Learned estimates of DFT results (not first-principles results)

melt-quenched amorphous Te0.49Se0.27Ge0.24 / ML-r2SCAN+rVV10 (remark: a learned potential made the glass) / mass density (ρ): 4.99 g cm⁻³
melt-quenched amorphous Y0.79Sr0.21Ox / ML-r2SCAN+rVV10 (remark: a learned potential made the glass) / mass density (ρ): 4.89 g cm⁻³
amorphous Mg46Zr36Ti18 oxide / ML-r2SCAN+rVV10 (remark: a learned potential made the glass) / mass density (ρ): 4.29 g cm⁻³
amorphous Hf45Zr43La12 oxide / ML-r2SCAN+rVV10 (remark: a learned potential made the glass) / mass density (ρ): 7.35 g cm⁻³
melt-quenched amorphous Hf0.8Zr0.11Y0.09Ox / ML-r2SCAN+rVV10 (remark: a learned potential made the glass) / mass density (ρ): 8.72 g cm⁻³
melt-quenched amorphous Ba0.7Zr0.3Ox / ML-r2SCAN+rVV10 (remark: a learned potential made the glass) / mass density (ρ): 5.35 g cm⁻³
a-Fe0.69Hf0.19W0.12 / ML-DFT (r2SCAN) (remark: a learned potential made the glass) / mass density (ρ): 11.21 g cm⁻³
melt-quenched amorphous Al0.52Si0.25Sc0.23Ox / ML-r2SCAN+rVV10 (remark: a learned potential made the glass) / mass density (ρ): 3.07 g cm⁻³
melt-quenched amorphous Se0.67La0.25Ti0.08 / ML-r2SCAN+rVV10 (remark: a learned potential made the glass) / mass density (ρ): 5.48 g cm⁻³
melt-quenched amorphous Ge0.77Ca0.23Ox / ML-r2SCAN+rVV10 (remark: a learned potential made the glass) / mass density (ρ): 3.99 g cm⁻³
melt-quenched amorphous silicon aluminum oxynitride (Si0.79Al0.21O0.453N0.962) / ML-r2SCAN+rVV10 (remark: a learned potential made the glass) / mass density (ρ): 2.94 g cm⁻³
amorphous Sn52Si20Zr17In11 oxide / ML-r2SCAN+rVV10 (remark: a learned potential made the glass) / mass density (ρ): 5.58 g cm⁻³
melt-quenched amorphous Mg0.48Sr0.29In0.23Ox / ML-r2SCAN+rVV10 (remark: a learned potential made the glass) / mass density (ρ): 4.51 g cm⁻³
melt-quenched amorphous Ba0.38In0.36Ta0.26Ox / ML-r2SCAN+rVV10 (remark: a learned potential made the glass) / mass density (ρ): 6.55 g cm⁻³
melt-quenched amorphous yttrium aluminum oxynitride (Y0.79Al0.21O0.629N0.581) / ML-r2SCAN+rVV10 (remark: a learned potential made the glass) / mass density (ρ): 4.75 g cm⁻³
melt-quenched amorphous Te0.44W0.25Ga0.21Se0.1 / ML-r2SCAN+rVV10 (remark: a learned potential made the glass) / mass density (ρ): 7.32 g cm⁻³